Surrogate-model predictions

- Cmcm TiSi2(021) on C2/m Ni3Sn4(20-1): estimated r2SCAN+rVV10 ideal work of separation (W_sep) 2.67 J m⁻²
- CeO₂(110)/RuAl(110) interface: estimated r2SCAN+rVV10 (remark: this method failed a lab check: a work of adhesion's change between two substrates) separation work 2 J m⁻²
- Bi₂TeO₆(110)/BaO(100) interface: estimated r2SCAN+rVV10 ideal work of separation (W_sep) 1.04 J m⁻²
- cubic BN(110)/LiOH(001) interface: estimated r2SCAN+rVV10 ideal work of separation (W_sep) 0.39 J m⁻²
- Fe₃Al₂Si₄(010)/t-HfO₂(100) interface: estimated r2SCAN+rVV10 (remark: this method failed a lab check: work of separation) ideal work of separation (W_sep) 2.58 J m⁻²
- Ti₂GaN(0001)/Nb₂GaC(0001) interface: estimated r2SCAN+rVV10 ideal work of separation (W_sep) 5.41 J m⁻²
- I4/mcm V5Si3(101) on P63/mmc Ta2AlC(0001): estimated r2SCAN+rVV10 ideal work of separation (W_sep) 4.95 J m⁻²
- V₃Ge(100)/SrS(100) interface: estimated r2SCAN+rVV10 (remark: this method failed a lab check: work of separation) ideal work of separation (W_sep) 1.01 J m⁻²
- Pt₃Ge(112)/Cu(111) interface: estimated r2SCAN+rVV10 ideal work of separation (W_sep) 3.21 J m⁻²
- HfN(001)/Zr(0001) interface: estimated r2SCAN+rVV10 (remark: this method has passed no lab check, and failed one on pairs that react) separation work 3.38 J m⁻²
- Na(110)/AuSn(101̄0) interface: estimated r2SCAN+rVV10 ideal work of separation (W_sep) 1.37 J m⁻²
- HoTl(111)/NbPd₃(001) interface: estimated r2SCAN+rVV10 ideal work of separation (W_sep) 3.3 J m⁻²